None of the values below was calculated or measured; each is a machine-learned estimate of what the named method would yield. Some random noise has been added.

Within ML-estimated hybrid DFT (HSE06), the interstitial binding energy (relative to the existing neutral cluster and a distant neutral interstitial, positive if bound) for sulfur at an interstitial site trapped by the Se4V cluster in Si-I comes to 1.00 eV.
Evaluating the interface segregation energy (referenced to the dopant inside the semiconductor, negative if the best interface site attracts it) for fluorine at an interstitial site at the plane of contact between Y2In and Si(111) (remark: an idealized interface) with ML-estimated DFT (r2SCAN) gives -4.7 eV.
Based on ML-estimated DFT (r2SCAN), the interface segregation energy (referenced to the dopant inside the semiconductor, negative if the best interface site attracts it) for an interface between Y3Si5 and Ge(001) containing the zirconium interstitial (remark: an idealized interface) is estimated at -1.1 eV.
With exchange and correlation described by ML-estimated DFT (r2SCAN), the segregation energy (final minus initial energy as the dopant leaves the semiconductor interior for the best interface site) for a single arsenic atom replacing Si at the interface of ErSb on SiGe(110) (remark: an idealized interface) is -1.7 eV.
In the case of W(110) on LaAlO3(11-20) with phosphorus at 0.92 monolayer coverage trapped beneath the film (remark: not checked against measurements), the interfacial work of separation from ML-estimated DFT (r2SCAN) is about 0.3 J m⁻².
For reference, the ML-estimated hybrid DFT (HSE06) capture energy (drop in energy on adding one neutral interstitial to the neutral cluster) for an interstitial copper atom attached to the vacancy-centred P4V cluster in Si-I is 3.3 eV.
The ML-estimated r2SCAN+rVV10 result for the film-substrate work of separation (including relaxation, with the impurity remaining on the surface where it is more stable) of TaN-terminated tungsten carbide-structured TaN(10-11) covered first with oxygen at a dose of 3.3e14 cm^-2 and then with Pd(001) (remark: this method has passed no lab check, and failed one on pairs that react) is 2.0 J m⁻².
Entry for the Cl_S substitutional defect directly beside substitutional titanium on the W site in 1L WS2: ML-estimated hybrid DFT (HSE06) defect binding energy (pair and separate parts all uncharged, positive means bound) = 2.6 eV.
For an extra copper atom between lattice sites at the SiGe(110) face beneath a layer of ErSb (remark: an idealized interface), the ML-estimated DFT (r2SCAN) segregation energy per atom (most stable interface position minus a position inside the semiconductor) is -2.21 eV.
Our ML-estimated r2SCAN+rVV10 estimate of the relaxed work of separation for the Cd(0001)/baddeleyite-structured HfO2(001) interface after the addition of chlorine at 3.8 atoms per nm² (remark: this method failed a lab check: a work of adhesion's change between two substrates) is 0.86 J m⁻².
Method: ML-estimated hybrid DFT (HSE06); property: binding energy (positive if they attract) (between neutral defects); structure: a tellurium–silver defect pair (Te$_{Ge}$–Ag$_{i}$) in Ge (germanium); value: 0.1 eV.
The table lists the ML-estimated r2SCAN+rVV10 relaxed film-substrate work of separation for Pt(001) in contact with α-cristobalite-structured SiO2(101) across an interface containing carbon at a dose of 8.2e14 cm^-2 (remark: this method failed a lab check: a work of adhesion's change between two substrates) as 0.3 J m⁻².
